Estimates for ideal, clean interfaces

Formula  Theory  Remark  Ideal work of separation (W$_{sep}$) [J/m²]
Ti$_{3}$AlN(110) on top of copper tantalum selenide (110)  estimated r2SCAN+rVV10  this method failed a lab check: work of separation  2.62
Fm-3m Cu(100) on P6/mmm HfB2(10-11)  estimated r2SCAN+rVV10  -  3.37
IrGe$_{4}$(0001) on top of erbium(0001)  estimated r2SCAN+rVV10  -  3.69
tantalum diantimonide (20$\bar{1}$) on top of hafnium disilicide (010)  estimated r2SCAN+rVV10  -  2.42
Pm-3m SrTl(111) on P312 SrGeTeO6(0001)  estimated r2SCAN+rVV10  this method failed a lab check: work of separation  1.61
sodium iodide (110) on top of indium antimonide (110)  estimated r2SCAN+rVV10  -  0.48
copper(100) on top of silicon carbide (110) [F$\bar{4}$3m]  estimated r2SCAN+rVV10  this method failed a lab check: work of separation  2.88
hexagonal niobium nitride (10$\bar{1}$0) on top of platinum silicide (011)  estimated r2SCAN+rVV10  -  1.64